Compound; Theory; Remark; Mass density (ρ) [g/cm^3]
amorphous Zr47Lu31Hf22 oxide; ML-r²SCAN+rVV10; a learned potential made the glass; 7.5
glassy Nb2O5-ZrO2-HfO2 (28.7 mol% HfO2 and 25 mol% Nb2O5, balance ZrO2); ML-r²SCAN+rVV10; a learned potential made the glass; 5.9
glassy Bi0.79Ba0.21O1.395; ML-r²SCAN+rVV10; a learned potential made the glass; 7.5
glassy Ge52S25Sb23; ML-r²SCAN+rVV10; a learned potential made the glass; 4.8
amorphous Nb69Ta21Pt10 oxide; ML-r²SCAN+rVV10; a learned potential made the glass; 5.1
glassy Si0.54Y0.39Zr0.07OxNy (N/(N+O) = 0.64); ML-r²SCAN+rVV10; a learned potential made the glass; 4.2
glassy B2O3-SiO2 (43.8 mol% SiO2, balance B2O3); ML-r²SCAN+rVV10; a learned potential made the glass; 2.0
glassy B29P48Zr23; ML-r2SCAN; a learned potential made the glass; 4.5